Values estimated by a neural network for real and hypothetical materials (not simulated directly):

ML-r2SCAN run on (01-15)-oriented rhombohedral Ba2Zn17 surface [R-3m] finished: E_vac − EF = 3.31 eV
ML-r2SCAN+rVV10 run on (21-31)-oriented hexagonal LaAl5 surface [P6/mmm] finished: E_vac − EF = 3.95 eV